Read every value below as a machine-learned estimate of what the stated method would give, not as a calculation or measurement. Some random noise has been added.

Entry for As on the O sublattice directly beside an extra Nb atom between lattice sites in Y2O3 (remark: all defects neutral): ML-estimated HSE06 defect-pair binding energy = 4.3 eV.
The value we adopt for the ML-estimated r2SCAN+rVV10 relaxed film-substrate work of separation of the Mg(0001)-on-TiN(001) (rock salt structure) interface carrying 0.56 ML of C (remark: this method has passed no lab check, and failed one on pairs that react) is 1.05 J/m2.
What does ML-estimated HSE06 give for the defect-pair binding energy of one Li atom in an interstitial position captured by the Ga monovacancy in zinc-blende GaP (remark: all defects neutral)? 3.5 eV.
As for the first-neighbour pair formed by an interstitial O atom and an interstitial Hf atom in hafnon, HfSiO4, the binding energy (neutral pair relative to its separate neutral parts, positive if bound) with ML-estimated HSE06 comes out at 6.68 eV.
ML-estimated HSE06 puts the pairing energy (isolated neutral defects minus neutral pair, positive if bound) for the 1NN complex of Mn substituting for Ge with a single Co atom replacing Ge in Ge at 1.0 eV.
